# A fitted model's guesses for known or invented materials

- O in Ag at 450 K: ML-r2SCAN free energy of segregation to grain boundaries -0.4 eV
- I in the Al matrix (T = 450 K): ML-r2SCAN free energy of segregation to grain boundaries -1.8 eV
- In in the Al matrix (T = 400 K): ML-r2SCAN free energy of segregation to grain boundaries -0.5 eV
- La in the Ag matrix (T = 600 K): ML-r2SCAN free energy of segregation to grain boundaries -0.9 eV
- Cl in Al at 900 K: ML-r2SCAN free energy of segregation to grain boundaries -1.4 eV
- Fe in the Al matrix (T = 500 K): ML-r2SCAN free energy of segregation to grain boundaries -0.4 eV
- Ba in the Cu matrix (T = 700 K): ML-r2SCAN free energy of segregation to grain boundaries -2.3 eV
- Pd in the Au matrix (T = 450 K): ML-r2SCAN free energy of segregation to grain boundaries -0.1 eV
- Sn in the Cu matrix (T = 400 K): ML-r2SCAN free energy of segregation to grain boundaries -0.6 eV
- Au in the Cu matrix (T = 800 K): ML-r2SCAN free energy of segregation to grain boundaries -0.3 eV
- C in the Co matrix (T = 500 K): ML-r2SCAN free energy of segregation to grain boundaries -0.7 eV
- Se in the Ag matrix (T = 500 K): ML-r2SCAN free energy of segregation to grain boundaries -0.3 eV
- Be in the Al matrix (T = 650 K): ML-r2SCAN free energy of segregation to grain boundaries -0.4 eV
- Sr in the Ni matrix (T = 550 K): ML-r2SCAN free energy of segregation to grain boundaries -2.2 eV
- Rh in the Al matrix (T = 800 K): ML-r2SCAN free energy of segregation to grain boundaries -0.5 eV
- La in the Ta matrix (T = 600 K): ML-r2SCAN free energy of segregation to grain boundaries -1.3 eV
- Sn in Rh at 900 K: ML-r2SCAN free energy of segregation to grain boundaries -0.5 eV
- Ga in the Al matrix (T = 600 K): ML-r2SCAN free energy of segregation to grain boundaries -0.2 eV
- S in the Cu matrix (T = 400 K): ML-r2SCAN free energy of segregation to grain boundaries -1.0 eV
- Ge impurity in HCP Co at T = 400 K: ML-r2SCAN free energy of segregation to grain boundaries -0.3 eV
- Y in the Mo matrix (T = 600 K): ML-r2SCAN free energy of segregation to grain boundaries -1.4 eV
- Ba in the Co matrix (T = 900 K): ML-r2SCAN free energy of segregation to grain boundaries -2.2 eV
- Au in the Cu matrix (T = 550 K): ML-r2SCAN free energy of segregation to grain boundaries -0.3 eV
- Br impurity in HCP Co at T = 500 K: ML-r2SCAN free energy of segregation to grain boundaries -1.1 eV